Estimated by a model fitted to DFT

ML-r2SCAN+rVV10 run on I-43d Y2C3(100) on Fm-3m TbAs(100) finished: work of separation W_sep = 1.55 J/m2
ML-r2SCAN+rVV10 run on orthorhombic SrSn (010) on an anti-ThCr2Si2-type Gd₂BiO₂ (101) substrate finished: work of separation W_sep = 0.9 J/m2
ML-r2SCAN+rVV10 run on Pnma TiB(101) on C2/c BiVO4(110) (remark: this method failed a lab check: work of separation) finished: work of separation W_sep = 3.66 J/m2
ML-r2SCAN+rVV10 run on cubic LaRh₂ (111) on a tetragonal TiH₂ (101) substrate finished: work of separation W_sep = 2.1 J/m2
ML-r2SCAN+rVV10 run on MAX-phase V₂GaC (0001) on a rhombohedral NaLuS₂ (0001) substrate (remark: this method failed a lab check: work of separation) finished: work of separation W_sep = 0.61 J/m2
ML-r2SCAN+rVV10 run on rhombohedral Ti₈C₅ (01-12) on a cubic LuS (100) substrate finished: work of separation W_sep = 1.55 J/m2
ML-r2SCAN+rVV10 run on orthorhombic Y₃Ge₅ (010) on a monoclinic ZnAs₂ (100) substrate (remark: this method failed a lab check: work of separation) finished: work of separation W_sep = 1.1 J/m2
ML-r2SCAN+rVV10 run on bcc Cr (110) on a perovskite GdGaO₃ (100) substrate (remark: this method failed a lab check: work of separation) finished: work of separation W_sep = 2.62 J/m2
ML-r2SCAN+rVV10 run on P4/mmm CoPt(101) on Fm-3m NiSi2(111) finished: work of separation W_sep = 3.39 J/m2
ML-r2SCAN+rVV10 run on hexagonal InGaO₃ (10-12) on a trigonal SnSe₂ (0001) substrate finished: work of separation W_sep = 0.38 J/m2
ML-r2SCAN+rVV10 run on cubic BaSnO₃ (100) on a cubic CdSe (100) substrate finished: work of separation W_sep = 1.3 J/m2
ML-r2SCAN+rVV10 run on β-Ta₂N (11-2-1) on an antiperovskite Ti₃InN (110) substrate finished: work of separation W_sep = 4.28 J/m2
ML-r2SCAN+rVV10 run on tetragonal Sn (110) on a rhombohedral B₆As (01-12) substrate (remark: this method failed a lab check: work of separation) finished: work of separation W_sep = 2.09 J/m2
ML-r2SCAN+rVV10 run on bct Pa (110) on a hexagonal LaGa₂ (10-11) substrate finished: work of separation W_sep = 2.47 J/m2
ML-r2SCAN+rVV10 run on Pmn21 Cu3AsS4(010) on I41/amd ThSiO4(100) finished: work of separation W_sep = 0.89 J/m2
ML-r2SCAN+rVV10 run on monoclinic Lu₂WO₆ (001) on a cubic Cu₃VS₄ (110) substrate finished: work of separation W_sep = 1.2 J/m2